Output of a DFT surrogate for real and hypothetical materials

Compound, Space group, Functional, √⟨v_F²⟩ [×10⁵ m/s]
TaV5RePt2W4, "I2_12_12_1, No. 24", ML-r²SCAN, 3.02
actinium nickel silicide AcNi2Si2, "C2/c, No. 15", ML-r²SCAN, 3.49